Surrogate-model predictions

* rhombohedral Ba3Nb2O8(0001)/rhombohedral Ba3As2O8(0001): ML-r2SCAN+rVV10 interfacial work of separation 1.46 J m-2
* Cmcm TiSi2(010) on Pmn21 TaIrTe4(001): ML-r2SCAN+rVV10 interfacial work of separation 1.17 J m-2